Machine-learning estimates, not calculations

Compound & Method & Remark & Result \\
\hline
orthorhombic LaRh (010)/rhombohedral potassium bromate (11-20) stack & ML-r2SCAN+rVV10 & this method failed a lab check: work of separation & ideal work of separation (W$_{sep}$) 1.83 J/m2 \\
tetragonal CuBSe$_2$ (110)/rhombohedral barium hexafluorotitanate (01-12) stack & ML-r2SCAN+rVV10 & - & ideal work of separation (W$_{sep}$) 0.28 J/m2 \\
nickel (001)/B-terminated zirconium diboride (0001) (aluminium diboride type) & ML-r2SCAN+rVV10 & this method has passed no lab check, and failed one on pairs that react & separation work 5.54 J/m2 \\
orthorhombic hafnium monosilicide (001)/orthorhombic Ba$_2$ZnSb$_2$ (010) stack & ML-r2SCAN+rVV10 & this method failed a lab check: work of separation & ideal work of separation (W$_{sep}$) 0.92 J/m2 \\
orthorhombic thallium iodide (010)/tetragonal Ba$_4$Sb$_2$O (101) stack & ML-r2SCAN+rVV10 & - & ideal work of separation (W$_{sep}$) 0.55 J/m2 \\
cubic yttrium dihydride (110)/tetragonal copper tungsten sulfide (001) stack & ML-r2SCAN+rVV10 & this method failed a lab check: work of separation & ideal work of separation (W$_{sep}$) 1.12 J/m2 \\
tetragonal PZT 50/50 (100) [perovskite (110)]/cubic cesium auride (110) stack & ML-r2SCAN+rVV10 & - & ideal work of separation (W$_{sep}$) 0.9 J/m2 \\
monoclinic Hf$_2$Te (001)/rhombohedral uranyl fluoride (0001) stack & ML-r2SCAN+rVV10 & this method failed a lab check: work of separation & ideal work of separation (W$_{sep}$) 1.11 J/m2 \\
hexagonal YCu$_5$ (10-10)/orthorhombic nickel germanide (011) stack & ML-r2SCAN+rVV10 & - & ideal work of separation (W$_{sep}$) 2.65 J/m2 \\
I41/amd ThCl4(101) on F-43m CdS(110) & ML-r2SCAN+rVV10 & - & ideal work of separation (W$_{sep}$) 0.39 J/m2 \\
orthorhombic strontium zirconate (001)/tetragonal copper zinc germanium selenide (001) stack & ML-r2SCAN+rVV10 & - & ideal work of separation (W$_{sep}$) 0.7 J/m2 \\
Pnnm Zr2Se(110) on P4/mbm Hf3Ge2(100) & ML-r2SCAN+rVV10 & - & ideal work of separation (W$_{sep}$) 3.46 J/m2 \\
tetragonal Ca$_4$As$_2$O (001)/silicon carbide (110) [F-43m] stack & ML-r2SCAN+rVV10 & - & ideal work of separation (W$_{sep}$) 1.76 J/m2 \\
D8m pentavanadium trisilicide (100)/trirutile zinc antimonate (100) stack & ML-r2SCAN+rVV10 & this method failed a lab check: work of separation & ideal work of separation (W$_{sep}$) 4.31 J/m2 \\
tetragonal silver indium sulfide (101)/cubic gallium antimonide (100) stack & ML-r2SCAN+rVV10 & - & ideal work of separation (W$_{sep}$) 0.81 J/m2 \\
cubic HfRu (110)/fcc copper (110) stack & ML-r2SCAN+rVV10 & - & ideal work of separation (W$_{sep}$) 3.76 J/m2 \\
hexagonal rhenium (0001)/NaCl-type holmium monosulfide (100) stack & ML-r2SCAN+rVV10 & - & ideal work of separation (W$_{sep}$) 2.27 J/m2 \\
magnesium (0001)/sodium fluoride (110) (rock salt type) & ML-r2SCAN+rVV10 & this method failed a lab check: a work of adhesion's change between two substrates & separation work 0.51 J/m2 \\
hexagonal hafnium (0001)/orthorhombic cobalt monoboride (210) stack & ML-r2SCAN+rVV10 & - & ideal work of separation (W$_{sep}$) 4.9 J/m2 \\
orthorhombic niobium monoboride (010)/cubic vanadium nitride (100) stack & ML-r2SCAN+rVV10 & - & ideal work of separation (W$_{sep}$) 3.33 J/m2 \\
cubic iron rhodium (100)/cubic potassium chloride (110) stack & ML-r2SCAN+rVV10 & this method failed a lab check: work of separation & ideal work of separation (W$_{sep}$) 0.88 J/m2 \\
P63/mmc Ti3Al(0001) on P4/mmm TaRu(101) & ML-r2SCAN+rVV10 & - & ideal work of separation (W$_{sep}$) 4.45 J/m2 \\
antiperovskite Ti$_3$AlC (100)/cubic barium stannate (100) stack & ML-r2SCAN+rVV10 & this method failed a lab check: work of separation & ideal work of separation (W$_{sep}$) 3.71 J/m2 \\
cubic MgAg (110)/tetragonal copper(I) sulfide (101) stack & ML-r2SCAN+rVV10 & this method failed a lab check: work of separation & ideal work of separation (W$_{sep}$) 1.15 J/m2 \\